Estimated by a model fitted to DFT

{"formula": "Cu2O", "sg": "Pn-3m", "case": "migration of interstitial Au, cuprite, charge +1", "xc": "ML-estimated r2SCAN", "rate-limiting migration barrier [eV]": 0.55}
{"formula": "ZnTe", "sg": "F-43m", "case": "-3 state of W(Zn) diffusing via V(Zn), zinc-blende", "xc": "estimated r2SCAN", "migration barrier [eV]": 1.6}
{"formula": "ZrN", "sg": "Fm-3m", "case": "vacancy-mediated Ga_Zr (V_Zr partner), rock-salt", "xc": "surrogate r2SCAN", "rate-limiting migration barrier [eV]": 3.53}
{"formula": "SiO2", "case": "Ag interstitial, q = +2, α-quartz", "xc": "estimated r2SCAN", "migration barrier [eV]": 0.18}
{"formula": "InP", "sg": "F-43m", "case": "Au on interstitial sites carrying total charge -1, zinc-blende", "xc": "ML-estimated r2SCAN", "migration enthalpy [eV]": 0.71}
{"formula": "3C-SiC", "case": "substitutional In on the Si sublattice diffusing with a Si vacancy with charge 0", "xc": "surrogate r2SCAN", "kinetic barrier to long-range diffusion [eV]": 5.8}
{"formula": "Si3N4", "sg": "P63/m", "case": "interstitial C carrying total charge 0, β-phase", "xc": "estimated r2SCAN", "energy barrier for diffusion (excluding formation) [eV]": 1.14}
{"formula": "SnO2", "case": "Hf on interstitial sites [+2], rutile", "xc": "ML-estimated HSE06", "hopping barrier for long-range diffusion [eV]": 1.84}
{"formula": "AlN", "case": "interstitially diffusing Mn with charge +2, wurtzite", "xc": "surrogate r2SCAN", "long-range migration barrier [eV]": 1.89}
{"formula": "GeO2", "case": "-6 state of Be substituting Ge and migrating via a Ge vacancy, rutile", "xc": "ML-HSE06", "migration enthalpy [eV]": 2.26}
{"formula": "ZnS", "sg": "F-43m", "case": "La_Zn + V_Zn complex carrying total charge -1, zinc-blende", "xc": "ML-HSE06", "migration barrier [eV]": 1.94}
{"formula": "In2O3", "case": "N_i(-3), bixbyite", "xc": "surrogate HSE06", "migration energy [eV]": 2.03}
{"formula": "zircon, ZrSiO4", "case": "interstitial C with charge -2", "xc": "ML-estimated HSE06", "migration barrier [eV]": 1.31}
{"formula": "Al2O3", "sg": "R-3c", "case": "interstitial Lu diffusion, corundum, charge +3", "xc": "ML-predicted r2SCAN", "diffusion barrier [eV]": 4.03}